Within ML-r²SCAN+rVV10 with HSE06 band edges, Immm Na2PtO2(001) on Cmme Pb2OClF(010) is found to have a VBO (film − the substrate) of 2.5 eV.
BaTaNbO4 (Pbcm) was studied in ML-HSE06, where its estimated energy band gap equals 1.5 eV.